Throughout this document, values are a machine-learned model's estimates of what the named functional would produce, not calculations or measurements. Some random noise has been added.

For the Cu(111)/RuO₂(110) (rutile type) junction incorporating O at 12.8 atoms per nm² (remark: this method has passed no lab check, and failed one on pairs that react), the surrogate r²SCAN+rVV10 work of separation after relaxation is 1.9 J m-2.
In this work, the relaxed separation work for MoN(101̄0) (δ-MoN type) coated with Ta(110), with 12.4 atoms/nm² of Mn at the boundary (remark: not checked against measurements) at the surrogate DFT (r2SCAN) level is 3.6 J m-2.
The surrogate DFT (r2SCAN) functional places the relaxed adhesion energy (work per area to split the interface, minimized over which surface keeps the impurity) for CuPd(110) deposited over H at an areal density of 11.3 nm^-2 on RuO₂(100) (rutile type) (remark: not checked against measurements) at 1.3 J m-2.
Density functional theory with surrogate r²SCAN+rVV10 puts the work of adhesion (energy per area to part the interface into relaxed surfaces, leaving the impurity where the energy is lower) for Ru(0001) on ZrC(110) (rock salt type) with 9.6 atoms of Cr per square nanometre trapped beneath the film (remark: this method has passed no lab check, and failed one on pairs that react) at 5.2 J m-2.
The work of adhesion (energy per area to part the interface into relaxed surfaces, leaving the impurity where the energy is lower) for the Rh(111)/Ni₂B(101) (CuAl2 type) stack with 0.85 ML of Cl between the layers (remark: this method has passed no lab check, and failed one on pairs that react), according to surrogate r²SCAN+rVV10, is 2.3 J m-2.
For the relaxed work of separation (impurity left on the energetically preferred surface) for Au(111) in contact with B-terminated TiB₂(0001) (aluminium diboride type) across an interface containing O impurities at 1.4e15 cm⁻² (remark: not checked against measurements), the surrogate DFT (r2SCAN) value is 0.02 J m-2.
Estimated relaxed work of separation (cost per unit area of detaching the film, with the impurity on the more favourable face) for the Au(001)/ZrSiO₄(101) (zircon type) junction incorporating Zr at a dose of 6.8e14 cm^-2 (remark: this method failed a lab check: a work of adhesion's change between two substrates) (surrogate r²SCAN+rVV10): 2.4 J m-2.
Next is the Cu(111)/N-terminated TaN(0001) (tungsten carbide structure) interface with 11.5 atoms of N per square nanometre (remark: this method has passed no lab check, and failed one on pairs that react), where surrogate r²SCAN+rVV10 puts the interfacial work of separation (both surfaces relaxed, impurity retained by the one that binds it more strongly) at about 0.41 J m-2.
